Calculated results with some random noise added

formula, space group, case, functional, remark, result
β-Ga2O3, -, C-on-O substitution adjacent to N on the O sublattice, approximate HSE06, C_O–N_O(+4) may not be converged; the host may rearrange around C_O–N_O(+4), +4/+3 thermodynamic level (from VBM) 0.23 eV
"Hf0.5Zr0.5O2 in hafnia's polar orthorhombic form, with Hf and Zr in alternate (001) planes", -, nearest-neighbor pair of tantalum replacing a hafnium atom and magnesium replacing a hafnium atom, approximate HSE06, some electrons of Mg_Hf–Ta_Hf(-5) may be the host's own; Mg_Hf–Ta_Hf(-5) may not be converged; some electrons of Ta_Hf(-3) may be the host's own, fixed-charge binding energy (q = -5) -0.93 eV
rutile GeO2, -, interstitial Sn [+2], approximate HSE06, "r2SCAN's barrier changed by -0.31 eV from the smaller supercell to the larger, so it may not be converged in the cell's size; In r2SCAN, at the highest saddle, a mostly filled level lies 0.25 eV above the host's conduction edge, so with that method's gap the defect may not hold this charge there", long-range migration barrier (within the (0 0 1) plane) 3.33 eV
wurtzite GaN, P63mc, Be on Ga's site next to Li on Ga's site, approximate HSE06, the host may rearrange around Be_Ga–Li_Ga(+1); the host may rearrange around Be_Ga–Li_Ga(0), thermodynamic charge transition level (+1/0) from the valence band 0.36 eV
bixbyite In2O3, -, interstitially diffusing Li with charge +1, approximate HSE06, -, migration energy (in all three dimensions) 0.77 eV
diamond cubic Si, Fd-3m, B substituting for Si adjacent to a single Ni interstitial, approximate HSE06, -, "binding energy, neutral complex from neutral partners 0.98 eV"
alpha-quartz SiO2, -, nearest-neighbour pair of a single Hf atom replacing Si and the Hf-on-Si substitution, approximate HSE06, -, charge-conserving binding energy for Hf_Si(0) + Hf_Si(0) → Hf_Si–Hf_Si(0) -0.19 eV
BN, P63/mmc, "diffusing Ru interstitials in charge state +2, hexagonal", approximate r2SCAN, -, migration barrier (within the (0 0 1) plane) 2.43 eV
monoclinic ZrO2, -, Ga on Zr's site next to N on O's site, approximate HSE06, Ga_Zr–N_O(+6) may not be converged, +6/+4 thermodynamic level (from VBM) 0.38 eV
La2O3, P-3m1, "interstitial K atom, q = +1, hexagonal", approximate r2SCAN, -, kinetic barrier to long-range diffusion (within the (0 0 1) plane) 1.07 eV
polar orthorhombic HfO2, -, Ca atom at an interstitial site in the +2 charge state, approximate r2SCAN, "r2SCAN's barrier changed by +0.47 eV from the smaller supercell to the larger, so it may not be converged in the cell's size", migration barrier (along [0 0 1]) 2.48 eV
α-Al2O3, -, Ca-on-Al substitution immediately neighbouring one Ga atom in place of a host Al atom, approximate HSE06, -, +2/+1 thermodynamic level below the CBM 8.23 eV
wurtzite AlN, -, missing Al atom beside Si in place of one Al atom, approximate HSE06, -, 0/-1 thermodynamic level (from VBM) 2.1 eV
4H-SiC, -, Al on Si's site next to Al on Si's site, approximate HSE06, -, transition level above valence band (0/-1) -0.27 eV
wurtzite ZnO, -, Mg on the Zn sublattice directly beside the Al_Zn substitutional defect, approximate HSE06, -, binding energy of the pair in charge state +1 -0.19 eV
cubic Y2O3, -, Ge on Y's site next to Si on Y's site, approximate HSE06, the host may rearrange around Ge_Y–Si_Y(+4), binding energy (positive if they attract) (Ge_Y(+1) + Si_Y(+2) + h⁺ → Ge_Y–Si_Y(+4)) 0.55 eV
Ge, Fd-3m, "P hopping via vacancies, diamond-cubic, on Ge's site, paired with a vacancy of Ge, charge -1", approximate r2SCAN, "At the lowest form or the saddle a carrier is only weakly bound, and spreads over much of the supercell", diffusion barrier (in all three dimensions) 1.08 eV
zinc-blende ZnS, -, "diffusing Ru interstitials in charge state 0, unpaired electrons: 2", approximate r2SCAN, -, migration barrier (in all three dimensions) 0.3 eV